Estimated by a model fitted to DFT

compound & functional & remark & work of separation [J/m²] \\
\hline
cubic tantalum(100) on top of monoclinic bismuth vanadate (010) & surrogate r2SCAN+rVV10 & this method failed a lab check: work of separation & 2.79 \\
cubic iridium(100) on top of hexagonal beryllium oxide (10-10) & surrogate r2SCAN+rVV10 & this method failed a lab check: work of separation & 1.47 \\
tetragonal tin(101) on top of cubic rhodium(111) & surrogate r2SCAN+rVV10 & - & 3.23 \\
R32 Ni3S2(10-11) on I-43m Ca4Al6O13(100) & surrogate r2SCAN+rVV10 & this method failed a lab check: work of separation & 0.57 \\